Machine-learning estimates for materials that may not exist

## AlF3 (11-20)/LiTaO3 (11-20) heterointerface
ML-r²SCAN+rVV10 with HSE06 band edges results
Ev(AlF3) - Ev(LiTaO3): -2.9 eV

## NiAl (110) bonded to zircon-structured YVO4 (110)
ML-r²SCAN+rVV10 results
remark: this method failed a lab check
ideal work of separation (W_sep): 0.8 J m⁻²

## In5Fe3Pd12O (P-1)
ML-r2SCAN meta-GGA results
estimated bandgap: 0.0 eV

## crystalline W3PdN4 gate electrode on HfO2
ML-r2SCAN meta-GGA results
remark: a learned potential made the glass; this method failed a lab check
EWF: 4.7 eV

## F5 Li1 Th1 (I41/a, #88), (110) face
ML-r2SCAN meta-GGA results
γ_surf: 0.5 J m⁻²

## HfSnS4 (P2/m)
ML-r²SCAN+rVV10 results
elastic shear modulus: 22 GPa

## H12 I1 O3 P1 Si10 (P21, #4)
ML-r²SCAN+rVV10 results
hole effective mass mp*: 4 m_0

## amorphous Ta0.87Te0.13O2.43
ML-r²SCAN with HSE06's shift results
remark: a learned potential made the glass; this method failed a lab check
estimated optical band gap (Tauc): 4.4 eV

## MnLi2GaS6 (C2/c)
ML-r2SCAN meta-GGA results
remark: without LO-TO splitting
top zone-centre optical mode: 425 1/cm

## VB (111) contact on Th3N4 (0001)
ML-r²SCAN+rVV10 with HSE06 band edges results
remark: this method failed a lab check
Schottky barrier height for electrons: 0.6 eV

## amorphous Hf60La33Al7 oxide
ML-r²SCAN+rVV10 results
remark: a learned potential made the glass
modulus of elasticity in tension: 116 GPa

## Al1 Ca1 In1 Se4 (I-4, #82), Al–In antisite pair, charge: 0
ML-r²SCAN+rVV10 results
formation energy of a close antisite pair: 0.1 eV

## Ba1 O2 Rb2 (P21/c, #14), (001) face, from the bulk band edges
ML-r2SCAN meta-GGA results
ionization potential: 1.9 eV

## I-42d CuGaS2(110) on P63/mmc MoSe2(0001)
ML-r²SCAN+rVV10 results
remark: this method failed a lab check
separation work: 0.3 J m⁻²

## amorphous Si53Ta47 oxide
ML-r²SCAN+rVV10 results
remark: a learned potential made the glass
modulus of elasticity in tension: 73 GPa

## ZnIn2Se2S2 (F-43m)
ML-r2SCAN meta-GGA results
estimated bandgap: 1.2 eV

## BaxPb1−xTiO3 (x = 0.5)/CaxPb1−xSnO3 (x = 0.5) on KTaO3(001)
an ML model of a dielectric-dependent hybrid + SOC results
remark: this method failed a lab check
Ev(Ba0.5Pb0.5TiO3) - Ev(Ca0.5Pb0.5SnO3): 0.1 eV

## As1 Dy1 Mg8 Sb7 Y7 (P63/mmc, #194), (10-14) face
ML-DFT (PBEsol) results
work function φ: 3.5 eV

## Ca1 O4 Se1 (P-43m, #215), temperature: 300
ML-r2SCAN meta-GGA results
directionally averaged lattice thermal conductivity κl at 300 K for a monoisotopic composition (Peierls–Boltzmann equation, r2SCAN): 2.6 W/mK

## In2 N2 Nb1 Ti3 (P3m1, #156)
ML-DFT (PBEsol) results
estimated bandgap: 0.0 eV

## Br7 Ca3 Cl7 Hg3 K2 (C2/m, #12)
ML-r²SCAN+rVV10 results
electron effective mass: 0.6 m_0

## Si1−xGex (x = 0.25)/Sn1−xGex (x = 0.1875) on Si(001)
ML-HSE06 + SOC results
remark: this method failed a lab check
Ec(Sn0.8125Ge0.1875) - Ec(Si0.75Ge0.25): 0.0 eV

## Y3ScSiSb3Rh4 (Pm)
ML-r2SCAN meta-GGA results
estimated bandgap: 0.0 eV

## CuZn deposited on Si (110), with interfacial N
ML-r²SCAN with HSE06 band edges results
remark: this method failed a lab check
Schottky barrier height for electrons: 0.6 eV

## film of Sr0.7Ga0.3O1.15 on Si
ML-r²SCAN with hybrid band edges results
remark: a learned potential made the glass; this method failed a lab check
Ec(Sr0.7Ga0.3O1.15) - Ec(Si): 0.9 eV

## β-(AlxGa1−x)2O3 (x = 0.375)/β-Al0.5In0.25Ga1.25O3 on β-Al0.5Ga1.5O3(010)
an ML model of a dielectric-dependent hybrid + SOC results
remark: this method failed a lab check
Ec(β-Al0.5In0.25Ga1.25O3) - Ec(β-Al0.75Ga1.25O3): -0.6 eV

## crystalline BeCr gate electrode on HfO2
ML-r2SCAN meta-GGA results
remark: a learned potential made the glass
work of separation W_sep without relaxation: 3.0 J m⁻²

## Al3 Cu4 S21 Ti9 (Imma, #74)
ML-HSE06 hybrid DFT results
estimated bandgap: 0.3 eV

## Sn (101)/monolayer α-In2Se3 (octahedral In down) contact
ML-r²SCAN+rVV10 results
ideal work of separation (unrelaxed): 0.5 J m⁻²

## SrHfO3/PbZrO3 on LaLuO3(001)
an ML model of a dielectric-dependent hybrid + SOC results
remark: this method failed a lab check
Ev(SrHfO3) - Ev(PbZrO3): -1.2 eV

## Ba2TiSi2O8 (100) grown on cubic CdS (110)
ML-r²SCAN+rVV10 results
remark: this method failed a lab check
separation work: 0.8 J m⁻²

## Ag2HgSiSe2S2 (C2)
ML-r²SCAN+D4 results
elastic shear modulus: 14 GPa